The following values are all machine-learning estimates of the named functional's results, rather than calculations or measurements. Some random noise has been added.

Q: What is the ML-HSE06 binding energy of the complex for neutral defects (isolated defects minus complex) for the complex formed by substitutional Fe on the Zn site and a Li interstitial defect in zinc-blende ZnTe? A: 0.67 eV.
For Ba on In's site next to Sb on O's site in bixbyite In2O3 (Ia-3), we find the ML-HSE06 binding energy of the complex (neutral defects, positive means attraction) to be 1.06 eV.
When a complex of the Se vacancy and P occupying one Se site at nearest-neighbour separation in WSe2 monolayer is treated with ML-HSE06, the binding energy (drop in energy from two distant neutral defects to one neutral pair) is 0.6 eV.
Going by ML-HSE06, the binding energy (positive if they attract) (between neutral defects) for an interstitial Pt atom adjacent to N replacing O in beta-Ga₂O₃ (#12) should be 2.7 eV.
For the E<sub>bind</sub> (energy released on pairing) for neutral pair from neutral constituents for a nearest-neighbor Ru<sub>i</sub>–Ni<sub>Ce</sub> pair in ceria (CeO<sub>2</sub>) (Fm-3m), the ML-HSE06 value is 2.7 eV.
Question: For Ag on Cd's site next to interstitial Fe in zinc-blende CdTe (F-43m), what is the pair binding energy (neutral pair from neutral constituents, isolated defects minus complex) in ML-HSE06? Answer: 2.0 eV.
For a system consisting of a complex of a silicon atom occupying a hafnium lattice site and vanadium at an interstitial site in monoclinic HfO₂ (P2₁/c), the ML-HSE06 binding energy (positive if they attract) (between neutral defects) is 2.6 eV.
The binding energy E_b for neutral defects (positive means attraction) for Li on Al's site next to interstitial B in wurtzite AlN (P63mc), according to ML-HSE06, is about 6.5 eV.
This section concerns the bismuth–titanium complex (Bi<sub>P</sub>–Ti<sub>i</sub>) in GaP (gallium(III) phosphide), whose E<sub>bind</sub> (energy cost of separating the pair) for neutral defects in ML-HSE06 is 0.17 eV.
Checked the ML-HSE06 binding energy (positive if they attract) (between neutral defects) for a vacancy of Al next to W on Al's site in theta-Al2O3 (C2/m) and got 5.43 eV.
Checked the ML-HSE06 E_b for neutral pair from neutral constituents (energy released on pairing) for Ag on Ge's site next to Sb on O's site in rutile GeO2 (P42/mnm) and got 3.8 eV.
In ML-HSE06, the E_b for neutral pair from neutral constituents (> 0 is attractive) associated with Bi on O's site next to interstitial B in α-quartz SiO2 (P3221) is 3.3 eV.
Here the binding energy (positive if they attract) (between neutral defects) for the Ti_i–Sb_Sr pair in tetragonal strontium titanium trioxide is given by ML-HSE06 as 1.8 eV.
The ML-HSE06 result for the pair binding strength (energy by which the neutral pair lies below its separate neutral constituents) of substitutional Hf on the W site paired with a single Cl adatom at nearest-neighbour distance in WS2 monolayer is 1.1 eV.
As for substitutional Sn paired with a Nb interstitial in diamond (carbon), the binding energy (positive if they attract) (between neutral defects) with ML-HSE06 comes out at 2.0 eV.
System: the P–C complex (P_{Sn}–C_{i}) in cassiterite (SnO2); functional: ML-HSE06; pair binding energy for neutral pair from neutral constituents (> 0 is attractive): 4.04 eV.
The ML-HSE06 prediction for the complex binding energy (neutral defects, positive = bound) of a vacancy of Se next to H on Se's site in zinc-blende ZnSe (F-43m) is 1.76 eV.
